Approximate values: calculated results with some random noise added.

Estimated metastable (-2/-3) charge transition level above the VBM for a W substitutional on Hf complexed with a Zr substitutional on Hf in m-hafnium dioxide (remark: some electrons of W_Hf–Zr_Hf(-3) may be the host's own) (approximate DFT-HSE06): 4.8 eV.
For a Ti substitutional on Al complexed with a H interstitial defect in sapphire (aluminium oxide), approximate DFT-HSE06 gives the (+1/0) charge transition level above the VBM as about 4.41 eV.
When H hopping between interstitial positions in orthorhombic disilicon dinitride oxide (q=-1) is treated with approximate DFT-r2SCAN, the Em in the (1 0 0) plane (upper bound) is 1.2 eV.
Within the approximate DFT-r2SCAN approximation, the average segregation energy per defect for Cu Σ7(123) GB + C_i (site 2) takes the value -0.91 eV.
Turning to the tetragonal ZnSiAs2(100)/orthorhombic CaTiO3(010) interface, the approximate r²SCAN+rVV10 interfacial work of separation amounts to 0.54 J/m^2.
The 2D migration barrier in the (0 0 1) plane for La hopping between interstitial positions in bulk 2H-molybdenum(IV) sulfide (q=+3) (remark: r2SCAN's barrier changed by -0.38 eV from the smaller supercell to the larger, so it may not be converged in the cell's size), according to approximate DFT-HSE06, is about 1.6 eV.
Within approximate r²SCAN (VASP, relaxed), the n-SBH change for As for Si in plane 4 (site 2, with 3 Ge and 1 Si as neighbours) at a contact of amorphous Ti0.50(Si,Ge)0.50 on Si0.5Ge0.5, sample 2 comes to about -0.35 eV.
In approximate DFT-r2SCAN, the energy to transfer the dopant from the In0.5Ga0.5As interior to the interface associated with silicon incorporated on aluminum, gallium or indium sites at the interface between In0.5Al0.5As and the In0.5Ga0.5As(001) substrate (1.44×10¹⁴ cm⁻²) is 0.0 eV.
Next is In0.875Ga0.125P/InP, (110) orientation, at the in-plane lattice constant of InP, where approximate HSE06 + spin-orbit coupling puts the ΔEc (InP relative to In0.875Ga0.125P) at 0.1 eV.
For the (0/-1) charge transition level below the CBM of a Ca substitutional on Al complexed with a Ca substitutional on Al in corundum (aluminium oxide), approximate DFT-HSE06 yields about 6.8 eV.
In the case of tetragonal Na2HgO2(001) on an orthorhombic Ca3VN3(001) substrate, the ΔEv (Na2HgO2 relative to Ca3VN3) from approximate r²SCAN+rVV10 with HSE06 band edges is about -0.96 eV.
The table lists the approximate DFT-r2SCAN energy to transfer the dopant from the GaAs interior to the interface for Cd replacing Ga or In at the interface of In0.25Ga0.75As grown on GaAs(001) (1.56×10¹⁴ cm⁻²) as -0.21 eV.
Based on approximate r²SCAN+rVV10 with HSE06 band edges, the φBn for the hexagonal SrPd5(10-10)/TiO2(101) [P42/mnm] interface (remark: this method failed a lab check: a barrier's change between two metals on one substrate) is estimated at 0.42 eV.
At the approximate r²SCAN with HSE06 band edges level, the φBn for a La2Sb/Si(110) Schottky junction (remark: this method failed its lab check) is about 0.7 eV.
